# Values estimated by a neural network for materials that may not exist

With ML-r2SCAN+rVV10, we obtain for TlAgSO4 in P63 a bulk elastic modulus of 34 GPa.
With ML-r²SCAN, we obtain for Rb3Ga3Hg2Ru2O14 in P-1 a bulk elastic modulus of 40 GPa.
With ML-GGA-PBEsol, we obtain for CoAu3Si8 in Pm-3m a bulk elastic modulus of 134 GPa.
Calculations on Ti5Al14V21In7MoC13 in P3m1 with ML-r²SCAN yield a bulk elastic modulus of 148 GPa.
With ML-r²SCAN, we obtain for PSe in P1 a bulk elastic modulus of 9 GPa.
Calculations on SrMn4O9 in C2/m with ML-r2SCAN+U+rVV10 yield a bulk elastic modulus of 104 GPa.
Calculations on Fr3Fe3Al2O3F12 in R32 with ML-r²SCAN yield a bulk elastic modulus of 59 GPa.
Calculations on Gd2LuHf11Zr10Zn8 in P321 with ML-r²SCAN yield a bulk elastic modulus of 94 GPa.